Rough figures, taken from calculations and perturbed at random.

The approximate HSE06 functional places the (−/2−) CTL above the VBM for a nitrogen–niobium defect pair (NO–NbHf) in monoclinic hafnia (P21/c, #14) at 5.0 eV.
For a fluorine–magnesium defect pair (FO–MgHf) in ferroelectric orthorhombic hafnia (remark: the host may rearrange around Mg_Hf(0)), we find the approximate HSE06 binding energy of the complex for neutral defects (isolated defects minus complex) to be 5.16 eV.
What does approximate HSE06 give for the binding energy of the complex for neutral defects (isolated defects minus complex) of P on Si's site next to interstitial F in zinc-blende SiGe (F-43m, an ordered alloy) (remark: P_Si(+1) can rearrange into a lower defect; F_i can rearrange into a lower defect)? 1.59 eV.
Estimated relative energy of the most stable configuration found at 4.31 Å separation (q = -1, closest pair set to zero) for a vacancy–vacancy defect pair (VIn–VO) in cubic indium(III) oxide (approximate r2SCAN): about 1.29 eV.
For reference, the approximate HSE06 Ev(AlAs) - Ev(GaAs) for the junction between the AlAs layer and the underlying (001)-oriented GaAs is -0.52 eV.
Approximate r2SCAN energy barrier for migration within the (0 0 1) plane for Na_i diffusion in hexagonal boron nitride (BN) (P63/mmc, #194, hexagonal, q = +1): about 0.68 eV.
The Ev(LaOCl) - Ev(LaOBr) that approximate r2SCAN+rVV10 with HSE06 band edges assigns to 1L-LaOBr/1L-LaOCl (remark: this method failed a lab check: barrier for holes) is -0.1 eV.
Within the approximate r2SCAN approximation, the change in band lineup (InAs minus GaSb) for Sc substituting for Ga at the InAs/GaSb(001) heterointerface (areal density 1.33 × 10¹⁴ cm⁻²) takes the value 0.0 eV.
With approximate HSE06, the binding energy of the complex for neutral defects (isolated defects minus complex) for a scandium–hydrogen defect pair (Sc_Zr–H_i) in monoclinic zirconium dioxide (P21/c, #14) is 4.8 eV.
The value we adopt for the approximate HSE06 metastable (2+/+) CTL above the VBM of a nitrogen–hydrogen defect pair (N_O–H_i) in monoclinic IGZO (InGaZnO4) (P2/m, #10, alloy in an ordered configuration) is about 0.34 eV.
Checked the approximate r2SCAN change in band lineup (In0.5Al0.5As minus In0.5Ga0.5As) for P substituting for As at the In0.5Al0.5As/In0.5Ga0.5As(001) heterointerface (areal density 1.44 × 10¹⁴ cm⁻²) and got about 0.0 eV.
At the approximate r2SCAN level, the segregation energy per defect for the Ru (10-12) grain boundary with S at interstitial site 2 is about -1.40 eV.
What does approximate r2SCAN+rVV10 with HSE06 band edges give for the Ev(Mo0.5W0.5Se2) - Ev(WS2) of WS2 on Mo0.5W0.5Se2 (remark: this method failed a lab check: barrier for holes)? 0.27 eV.
Going by approximate r2SCAN, the unrelaxed W_sep for a largely disordered AuTl gate electrode on a-ZrO2, with 4.5 O/nm² at the interface (remark: a learned potential made the glass) should be 2.3 J/m2.
Result for an oxygen–vacancy defect pair (OS–VS) in 2H-tungsten disulfide (P63/mmc, #194), approximate HSE06 level, binding energy of the complex for neutral defects (isolated defects minus complex): about -0.1 eV.
What does approximate r2SCAN give for the GB segregation energy at the energetically preferred site of Pd-doped Ti at 600 K? -0.2 eV.
